| crystal | space group | functional | remark | estimated band gap [eV] |
|---|---|---|---|---|
| Fe₄Pd₇Au | P4/mmm, No. 123 | ML-DFT-r2SCAN | - | 0.00 |
| AcMgO2 | I-43d | ML-r2SCAN+rVV10 | - | 0.00 |
| Nb₂Al₂Ni₁₇AsP₄ | Immm, No. 71 | ML-DFT-r2SCAN | - | 0.00 |
| LuInFe₂OF₁₀ | P2₁/m, No. 11 | ML-r2SCAN+U | - | 3.14 |
| BaYAgSe₂S | Cmcm, No. 63 | ML-r2SCAN+rVV10 | - | 1.66 |
| Ca2Cr3Si10Pd3Pt10 | P-4m2 | ML-DFT-r2SCAN | - | 0.00 |
| CeFe3CoGe | P3m1 | ML-r2SCAN+rVV10 | - | 0.00 |
| Hf₁₂Ga₂GePt₁₅ | Pmna, No. 53 | ML-DFT-r2SCAN | - | 0.00 |
| Y₄PtSe₂Sn | P2/m, No. 10 | ML-r2SCAN+rVV10 | - | 0.00 |
| Sr₄Sm₂PdO₉ | P1, No. 1 | ML-DFT-r2SCAN | 4f levels left out | 2.23 |
| AcMn₂Pt₉ | Pmma, No. 51 | ML-DFT-r2SCAN | - | 0.00 |
| YRh6Ge4 | P-6m2 | ML-DFT (LDA) | - | 0.00 |